Learned estimates of DFT results for possibly hypothetical materials

[ML-r2SCAN with HSE06 band edges] monoclinic La3Y2Nb5O20 in C2/c, #15, La_i center (remark: further charges may be stable): transition level above valence band (+1/0) = 4.15 eV
[ML-DFT-HSE06] tetragonal MgHgGe2P4 in I-4, #82, vanadium substituting for magnesium (remark: further charges may be stable): transition level above valence band (+1/0) = 0.84 eV
[ML-DFT-HSE06] Ca3AlP3 in Pnma, P on Al's site (remark: further charges may be stable): transition level above valence band (+1/0) = 0.76 eV
[ML-DFT-HSE06] triclinic Hf7ZrO16 in P-1, #2, Nb_Hf center (remark: further charges may be stable): transition level above valence band (+1/0) = 3.58 eV
[ML-DFT-HSE06] orthorhombic Mg3Be4HgSe8 in Pmn21, #31, Be_Se center (remark: further charges may be stable): transition level above valence band (+1/0) = 1.81 eV
[ML-DFT-HSE06] monoclinic PdSeO4 (palladium selenate) in C2/c, #15, N_O center (remark: further charges may be stable): transition level above valence band (+1/0) = 0.60 eV
[ML-DD-RSH-CAM] monoclinic Cs2PbSn in C2/c, #15, H_i center (remark: further charges may be stable): transition level above valence band (+1/0) = 0.79 eV
[ML-r2SCAN+rVV10 with HSE06 band edges] monoclinic Sr2AlGeP in P21/m, #11, N_Ge center (remark: further charges may be stable): transition level above valence band (+1/0) = 0.45 eV
[ML-DD-RSH-CAM] NaMg3SbO6 in C2, O vacancy (remark: further charges may be stable): transition level above valence band (+1/0) = 4.20 eV
[ML-DFT-HSE06] V2O5 in Cc, F on O's site (remark: further charges may be stable): transition level above valence band (+1/0) = 2.29 eV
[ML-DFT-HSE06] orthorhombic BiInO3 (bismuth indate) in Pna21, #33, F_O center (remark: further charges may be stable): transition level above valence band (+1/0) = 3.41 eV
[ML-DFT-HSE06] rhombohedral KLaTe2 in R-3m, #166, Br_Te center (remark: further charges may be stable): transition level above valence band (+1/0) = 2.17 eV
[ML-r2SCAN with HSE06 band edges] orthorhombic LiNa2BO3 in Pmmn, #59, Na_i center (remark: further charges may be stable): transition level above valence band (+1/0) = 5.12 eV
[ML-r2SCAN+rVV10 with HSE06 band edges] tetragonal Mg2SnSe4 in I-4, #82, V_Se center (remark: further charges may be stable): transition level above valence band (+1/0) = 0.65 eV
[ML-DFT-HSE06] tetragonal HgZnS2 in P-4m2, #115, La_Hg center (remark: further charges may be stable): transition level above valence band (+1/0) = 1.54 eV
[ML-r2SCAN with HSE06 band edges] orthorhombic PtO2 (platinum dioxide) in Pnnm, #58, Cu_i center (remark: further charges may be stable): transition level above valence band (+1/0) = 1.90 eV
[ML-r2SCAN with HSE06 band edges] Mg2Ni3O8 in C2/m, N on O's site (remark: further charges may be stable): transition level above valence band (+1/0) = 0.90 eV
[ML-r2SCAN with HSE06 band edges] orthorhombic Ca2BiVO6 in Cmc21, #36, Vac_Bi center (remark: further charges may be stable): transition level above valence band (+1/0) = 1.10 eV
[ML-r2SCAN with HSE06 band edges] rhombohedral RhF3 (rhodium trifluoride) in R-3c, #167, Li_i center (remark: further charges may be stable): transition level above valence band (+1/0) = 2.46 eV
[ML-DFT-HSE06] rhombohedral InAlP2 in R3m, #160, Al_i center (remark: further charges may be stable): transition level above valence band (+1/0) = 2.08 eV
[ML-DFT-HSE06] Bi2O3 in P-421c, Cl on O's site (remark: further charges may be stable): transition level above valence band (+1/0) = 2.62 eV
[ML-DFT-HSE06] orthorhombic InNbO4 (indium niobate) in Cmcm, #63, H_i center (remark: further charges may be stable): transition level above valence band (+1/0) = 4.19 eV
[ML-DFT-HSE06] orthorhombic CdGaON in Pca21, #29, H_i center (remark: further charges may be stable): transition level above valence band (+1/0) = 1.65 eV
[ML-r2SCAN with HSE06 band edges] hexagonal Th2N2Se in P63/mmc, #194, Se_N center (remark: further charges may be stable): transition level above valence band (+1/0) = 2.10 eV
[ML-DFT-HSE06] tetragonal Co2TiO4 (cobalt orthotitanate) in P4122, #91, vanadium substituting for cobalt (remark: further charges may be stable): transition level above valence band (+1/0) = 2.43 eV
[ML-DFT-HSE06] orthorhombic ruthenium sesquisilicide, Ta_Si center (remark: further charges may be stable): transition level above valence band (+1/0) = 0.86 eV
[ML-r2SCAN with HSE06 band edges] orthorhombic Na2PdO2 in Immm, #71, Na_i center (remark: further charges may be stable): transition level above valence band (+1/0) = 2.29 eV
[ML-r2SCAN+rVV10 with HSE06 band edges] orthorhombic Hg3CdS4 in Pmn21, #31, Li_i center (remark: further charges may be stable): transition level above valence band (+1/0) = 0.85 eV
[ML-r2SCAN with HSE06 band edges] orthorhombic Ti3GeO8 in C222, #21, F_O center (remark: further charges may be stable): transition level above valence band (+1/0) = 3.74 eV
[ML-r2SCAN with HSE06 band edges] rhombohedral AuOBr in R-3, #148, Br_O center (remark: further charges may be stable): transition level above valence band (+1/0) = 1.56 eV
[ML-r2SCAN with HSE06 band edges] Ga3O3(PO4) in R3m, Ca on O's site (remark: further charges may be stable): transition level above valence band (+1/0) = 4.48 eV
[ML-r2SCAN+rVV10 with HSE06 band edges] monoclinic KBi2S3Cl in P21/m, #11, Ba_K center (remark: further charges may be stable): transition level above valence band (+1/0) = 1.99 eV